Predictions of a model fitted to DFT for real and hypothetical materials (not calculations):

ML-HSE predicts that BaMgCa2S4 (space group Imma) has an estimated energy gap of 3.1 eV. ML-DD-RSH-CAM predicts that yttrium-site calcium (Ca_Y) in Y2TiO5 (space group Pnma) (remark: further charges may be stable) has an E(0/1-) - E_VBM of 1.8 eV. ML-r²SCAN gives the (110) facet of K2MgTe2 (space group Ibam) a surface formation energy of 0.2 J/m². ML-r2SCAN+rVV10 predicts that CaLaCuTe3 (space group Cmcm) (remark: without LO-TO splitting) has a highest optical phonon frequency at Γ of 175 1/cm. ML-r2SCAN+rVV10 with HSE06 band edges predicts that a film of tetragonal CuMnAs(001) on tetragonal ZnGeP2(110) (remark: this method failed a lab check) has a φBn of 1.1 eV. ML-r²SCAN gives Sc2(SeO3)3 (space group P63/m) an ε_elec from r2SCAN of 3.1. ML-r²SCAN predicts that the (111) facet of Y2Ru2Ir3B4 (space group Fmmm) has an adsorption energy of CO calculated with the r²SCAN functional of -2.7 eV. ML-r²SCAN gives an isolated Nb impurity in Ni a solution energy E_sol (elemental solute reference) of -0.6 eV. ML-r2SCAN and r2SCAN+rVV10 gives La10CuAuSe16 (space group I-4) a static dielectric constant of 24. ML-r2SCAN+rVV10 predicts that Cr(110)/LaScO3(100) (remark: this method failed a lab check) has an ideal work of separation (W_sep) of 2.1 J/m². ML-r²SCAN gives La3Mg5ZnCr3Ga9 (space group Pm-3m) a shear modulus G of 45 GPa. ML-r²SCAN predicts that CaMg2Ga2N4 (space group Cm) has an ε_elec from r2SCAN of 5.4.